Learned estimates of DFT results for real and hypothetical materials

* SrMnRhP2 (space group I-4m2, no. 119): ML-r2SCAN intraband plasma frequency 2.5 eV
* CrRhIr3 (space group Cm, no. 8): ML-r2SCAN intraband plasma frequency 4.2 eV
* Ti2Al9Zn4Ga2Cu (space group P3m1): ML-r2SCAN intraband plasma frequency 4.2 eV
* CeCuAgIn (space group F-43m, no. 216): ML-r2SCAN intraband plasma frequency 3.3 eV
* Y2NiAu3Al4 (space group C2/m, no. 12): ML-r2SCAN intraband plasma frequency 4.6 eV
* HfPt5Zn4 (space group P4/mmm, no. 123): ML-r2SCAN intraband plasma frequency 5.9 eV
* SrPb2Bi2 (space group P1): ML-r2SCAN+rVV10 intraband plasma frequency 2.2 eV
* SrGeBiSb (space group I4/mmm): ML-r2SCAN+rVV10 intraband plasma frequency 4.9 eV
* CaNiGe (space group C2/m, no. 12): ML-r2SCAN intraband plasma frequency 3.5 eV
* Y7Te2Se6 (space group I4/mmm, no. 139): ML-r2SCAN intraband plasma frequency 4.0 eV
* BaCu2Sb2 (space group C2/m, no. 12): ML-r2SCAN intraband plasma frequency 3.3 eV
* Sr3Rh2 (space group P4/mbm, no. 127): ML-r2SCAN intraband plasma frequency 2.2 eV
* Eu9Mn2WAu6 (space group Pc, no. 7): ML-r2SCAN intraband plasma frequency 1.5 eV
* Y9Ni4Ag12Pd2 (space group P31m, no. 157): ML-r2SCAN intraband plasma frequency 3.0 eV
* TaMgRh2 (space group P4/mmm): ML-r2SCAN intraband plasma frequency 5.1 eV
* Ni4Au2Sn (space group P1): ML-r2SCAN intraband plasma frequency 3.4 eV